Surrogate-model predictions

Compound & Method & Remark & Ideal work of separation [J m-2] \\
\hline
cubic MgPd(110)/cubic GaSb(111)A stack & estimated r²SCAN+rVV10 & this method failed a lab check: work of separation & 1.37 \\
bcc Cr(110)/monoclinic Ga$_4$GeO$_8$(001) stack & estimated r²SCAN+rVV10 & this method failed a lab check: work of separation & 3.39 \\
rhombohedral Bi$_4$Se$_3$(0001)/γ-Sr$_2$GeSe$_4$(100) stack & estimated r²SCAN+rVV10 & this method failed a lab check: work of separation & 0.33 \\
orthorhombic Pd$_2$B(110)/body-centered cubic Li(100) stack & estimated r²SCAN+rVV10 & - & 2.39 \\